Surrogate-model predictions (not simulated directly).

ML-HSE06 on a learned potential's paths predicts that Al diffusion via vacancies in Al2Li8TeO8 (P-1) (ion charge: 3, path: the easiest) has a diffusion barrier of 1.86 eV.